Cu3TaNbO8 (P1) by ML-DFT-r2SCAN => hole effective mass m_p* 7.1 m_e